Calculated results with some random noise added

Calculations on a complex of substitutional Al on the Ga sublattice and interstitial Be in wurtzite GaN with approximate HSE06 yield an energy gain upon Al_Ga(0) + Be_i(+2) → Al_Ga–Be_i(+2) of -0.23 eV.
Calculations on Y on Zr's site next to a vacancy of O in HfZrO4 (Pc) (an ordered alloy) with approximate HSE06 yield an energy gain upon Y_Zr(-1) + v_O(+2) → Y_Zr–v_O(+1) of 0.67 eV.
Calculations on W in place of one Hf atom beside S in place of one O atom in monoclinic HfO2 with approximate HSE06 (remark: S_O–W_Hf(+8) may not be converged; the host may rearrange around S_O–W_Hf(+8); S_O(+8) may not be converged; a level of S_O–W_Hf may be missing) yield a binding energy (positive if they attract) (Fermi level at the host's own trapped hole's level) of -2.32 eV.
Calculations on the V_W-V_W pair in 2H-WSe2 with approximate HSE06 yield a binding energy (positive if they attract) (v_W(-1) + v_W(-1) → v_W–v_W(-2)) of 2.01 eV.
With approximate HSE06, we obtain for N on O's site next to a vacancy of O in cubic Sc2O3 a binding energy (positive if they attract) (Fermi level at mid-gap) of 0.68 eV.
With approximate HSE06, we obtain for the P_Si-Sc_Si complex in 4H-SiC a fixed-charge binding energy (q = 0) of 0.58 eV.
Calculations on the Ga-on-Si substitution paired with substitutional Sb on the Si site at nearest-neighbour distance in zinc-blende SiGe (F-43m) (an ordered alloy) with approximate HSE06 yield a neutral-state association energy of 1.52 eV.
With approximate HSE06, we obtain for Ga on the Zr site next to Sr on the Zr site in monoclinic ZrO2 (P21/c) (remark: the host may rearrange around Ga_Zr–Sr_Zr(0); the host may rearrange around Sr_Zr(0)) a binding energy of the pair in charge state 0 of 1.34 eV.
With approximate HSE06, we obtain for Sn occupying one Ga site paired with Al at a site normally held by Ga at nearest-neighbour distance in beta-Ga2O3 a binding energy (positive if they attract) (Al_Ga(0) + Sn_Ga(+1) → Al_Ga–Sn_Ga(+1)) of 0.29 eV.
With approximate HSE06, we obtain for a nearest-neighbor pair of the strontium vacancy and lanthanum on the strontium site in tetragonal SrTiO3 (I4/mcm) (remark: sensitive to the host's soft mode; the perfect host can distort, which the reference lacks) a binding energy (positive if they attract) (La_Sr(+1) + v_Sr(-2) → La_Sr–v_Sr(-1)) of -0.1 eV.
Calculations on C on Si's site next to interstitial K in α-quartz SiO2 with approximate HSE06 yield an energy gain upon C_Si(0) + K_i(0) → C_Si–K_i(0) of 2.63 eV.
With approximate HSE06, we obtain for substitutional As on the Si sublattice next to Sn on the Si site in diamond cubic Si an energy gain upon As_Si(+1) + Sn_Si(0) → As_Si–Sn_Si(+1) of 0.07 eV.
Calculations on a nearest-neighbor pair of N substituting for P and a Mg atom occupying a Ga site in 3C-GaP with approximate HSE06 yield a pair binding energy (Mg_Ga(-1) + N_P(0) → Mg_Ga–N_P(-1)) of 0.93 eV.
With approximate HSE06, we obtain for the C_As substitutional defect directly beside In on the Ga sublattice in zinc-blende GaAs a binding energy evaluated at mid-gap of 0.02 eV.
With approximate HSE06, we obtain for a nearest-neighbor pair of a Ti_Mo substitution and P in place of one S atom in 2H-MoS2 (P63/mmc) a binding energy (positive if they attract) (between neutral defects) of 0.11 eV.
Calculations on Li in place of one Al atom next to Mg on the Al site in wurtzite AlN (P63mc) with approximate HSE06 yield a binding energy (positive if they attract) (Li_Al(0) + Mg_Al(0) → Li_Al–Mg_Al(0)) of 0.93 eV.
With approximate HSE06, we obtain for substitutional nitrogen on the carbon sublattice paired with a vacant carbon site in C (Fd-3m) a defect-pair binding energy for N_C(-1) + v_C(-1) → N_C–v_C(-2) of 4 eV.
With approximate HSE06, we obtain for Al on In's site next to Mg on In's site in bixbyite In2O3 (remark: the host may rearrange around Al_In–Mg_In(+1)) an energy lowering upon pairing, Al_In(+1) + Mg_In(0) → Al_In–Mg_In(+1) of 0.19 eV.
Calculations on one F atom in place of a host O atom adjacent to Zr substituting for Y in bixbyite Y2O3 with approximate HSE06 yield a pair binding energy (F_O(+1) + Zr_Y(+1) → F_O–Zr_Y(+2)) of 0.09 eV.
Calculations on the La_Al-Cu_i pair in alpha-Al2O3 (R-3c) with approximate HSE06 (remark: La_Al–Cu_i(+4) may not be converged) yield an energy lowering upon pairing, La_Al(+1) + Cu_i(+3) → La_Al–Cu_i(+4) of -0.55 eV.
Calculations on the Nb_Ti-H_i pair in rutile TiO2 with approximate HSE06 (remark: sensitive to the host's soft mode) yield a pair binding energy for a Fermi level at the host's own trapped hole's level of 0.26 eV.
With approximate HSE06, we obtain for a germanium atom occupying a lanthanum site next to a Hf_La substitution in hexagonal La2O3 (remark: the host may rearrange around Ge_La–Hf_La(-2)) a binding energy (positive if they attract) (Ge_La(-3) + Hf_La(+1) → Ge_La–Hf_La(-2)) of 1.16 eV.
Calculations on a nearest-neighbor pair of phosphorus replacing a tellurium atom and phosphorus on the tellurium site in zinc-blende CdTe with approximate HSE06 (remark: a lower state of P_Te–P_Te(+1) may be missing; the host may rearrange around P_Te(+1)) yield an energy released by the reaction P_Te(-1) + P_Te(+1) + h⁺ → P_Te–P_Te(+1) of 0.83 eV.
Calculations on the nearest-neighbour configuration of the Sc-on-Mg substitution and a vacancy on the O sublattice in rock-salt MgO with approximate HSE06 yield an energy lowering upon pairing, Sc_Mg(0) + v_O(0) → Sc_Mg–v_O(0) of 0.38 eV.
Calculations on a nearest-neighbor pair of a vacant Ga site and substitutional Hf on the In sublattice in crystalline InGaZnO4, with Ga and Zn ordered in rows with approximate HSE06 (remark: Hf_In–v_Ga can rearrange into a lower defect; v_Ga can rearrange into a lower defect) yield an energy gain upon Hf_In(+1) + v_Ga(-3) → Hf_In–v_Ga(-2) of 1.02 eV.
With approximate HSE06, we obtain for O on F's site next to a vacancy of F in fluorite CaF2 a binding energy (positive if they attract) (between neutral defects) of 4.34 eV.
Calculations on the Be_In-Si_In pair in zinc-blende InP (F-43m) with approximate HSE06 yield a binding energy in the neutral charge state of 0.88 eV.
With approximate HSE06, we obtain for N substituting for B paired with a B vacancy in bulk hexagonal BN (remark: v_B can rearrange into a lower defect) an energy released by the reaction N_B(+1) + v_B(-1) → N_B–v_B(0) of 2.4 eV.
With approximate HSE06, we obtain for the Hf_Al-Mg_Al pair in rhombohedral LaAlO3 a binding energy evaluated at the valence band's top of -0.27 eV.
With approximate HSE06, we obtain for a vacant Si site in the first coordination shell of a single Ti atom replacing Si in β-Si3N4 (remark: Ti_Si–v_Si(-4) may not be converged; Ti_Si–v_Si can rearrange into a lower defect; v_Si can rearrange into a lower defect) a binding energy evaluated at mid-gap of 0.96 eV.
Calculations on the oxygen vacancy beside substitutional nitrogen on the oxygen sublattice in alpha-quartz GeO2 (P3121) with approximate HSE06 (remark: N_O–v_O(+2) has rearranged away from the named sites; a lower state of N_O–v_O(+2) may be missing) yield a binding energy (positive if they attract) (N_O(0) + v_O(+2) → N_O–v_O(+2)) of 0.17 eV.
With approximate HSE06, we obtain for the nearest-neighbour pair of a single B atom replacing Ge and a single C atom replacing Ge in germanium a binding energy evaluated at the conduction band's bottom of -0.65 eV.